Surrogate-model predictions

Cmcm FeAl6(001) on Pnma SrTa2O6(101) by ML-predicted r²SCAN+rVV10 (remark: this method failed a lab check: work of separation) => work of separation W_sep 1.15 J m-2
cubic ZrC(100) on top of α-Al(110) by ML-predicted r²SCAN+rVV10 => work of separation W_sep 2.4 J m-2